Neural-network predictions for known or invented materials (not first-principles results):

Task: estimate the ML-r²SCAN+rVV10 with HSE06 band edges result for F-43m LiZnN(110) on F-43m BP(110).
Answer: valence band offset (LiZnN relative to BP) -0.71 eV

Q: What does ML-r²SCAN+rVV10 with HSE06 band edges give for R-3c TeO3(01-12) on R-3m KSmS2(10-14) (remark: 4f levels left out)?
A: The valence band offset (TeO₃ relative to KSmS₂) is -2.33 eV.

Q: What does ML-DFT-r2SCAN give for the (001) surface of La5 N2 Sn2 in P4/mmm, No. 123?
A: The work function Φ is 2.81 eV.

Q: What does ML-DFT-HSE06 give for Se on As's site in Cs3Mg2ZnAs3 in C2/m (remark: further charges may be stable)?
A: The donor level (+/0) above E_v is 1.60 eV.

Task: estimate the ML-r²SCAN+rVV10 result for a cubic NiSi₂ (110)/trigonal SrSb₂O₆ (101̄2) junction (remark: this method failed a lab check).
Answer: interfacial work of separation 1.47 J m⁻²

Q: What does ML-HSE06 + SOC give for InP/In0.125Al0.375Ga0.5As0.75Sb0.25 on InP(110) (remark: this method failed a lab check)?
A: The valence band offset (InP relative to In₀.₁₂₅Al₀.₃₇₅Ga₀.₅As₀.₇₅Sb₀.₂₅) is -0.55 eV.

Q: What does ML-DFT-r2SCAN give for Cu1 Pd1 Rh1 in I4mm, No. 107?
A: The predicted VBM–CBM gap is 0.00 eV.

Q: What does ML-DFT (LDA) give for a neutral gallium vacancy defect in C4 Co8 Ga1 in C2/m, No. 12 (under gallium-rich conditions)?
A: The E_form is 1.99 eV.